Nb3Sb21As8Se48 in P42/m, tetragonal; ML-r²SCAN + SOC; magnitude of the conduction-band spin splitting 0 meV
Li4MnW3O12 in P1, triclinic; ML-r²SCAN+U; separation of the two highest valence bands in the VBM spin channel 0.16 eV
Y3GaGe2Au33 in P4/mbm, tetragonal; ML-r2SCAN meta-GGA; cohesion energy calculated with SO coupling 3.8 eV atom⁻¹
CoHfNi2As2 in P-4m2; ML-r2SCAN meta-GGA; imaginary part of the interband dielectric function at 3 eV 14
Pd3IrB3 in R-3, rhombohedral; ML-r2SCAN meta-GGA; mean sound speed 2.4 km/s
Y2TiVN5 in Cmc21, orthorhombic; ML-r2SCAN meta-GGA; predicted V(dE_g/dV) 2.1 eV
Cs3KReOsO8 in P-3m1, trigonal; ML-r2SCAN meta-GGA; separation of the two highest valence bands in the VBM spin channel 0.06 eV
KSb(AsO4)2 in R-3, rhombohedral; ML-DD-r²SCANH with spin-orbit coupling; smallest vertical gap relative to the band gap E_g, both from DD-r2SCANH 0.17 eV
SrNbIrO6 in P312, trigonal; ML-r2SCAN meta-GGA; Debye characteristic temperature from the first moment of the phonon spectrum 654 K
Mg(0001)/VN(001); ML-r²SCAN+rVV10 (remark: this method failed a lab check); θ_c 31 deg
MnTiVO6 in P21/c; ML-r²SCAN+U; magnetic energy difference ΔE = E_other − E_FM (lowest-energy other order) -2 meV per magnetic atom
CaAl2Te4 in R-3m, rhombohedral; ML-r2SCAN meta-GGA; universal anisotropy index A^U 1.3
La3N2Na4 in P-3m1, trigonal; ML-r2SCAN meta-GGA; dielectric loss factor ε″ at 633 nm wavelength 5
Ta3Pd12Ni in P4/mmm, tetragonal; ML-r2SCAN meta-GGA; spontaneous magnetization 0.01 T
KReF8 in P4/nmm, tetragonal; ML-r²SCAN + SOC; magnitude of the conduction-band spin splitting 0 meV
TaIr5In4 in P4/mmm, tetragonal; ML-r2SCAN meta-GGA; characteristic Debye temperature Θ 281 K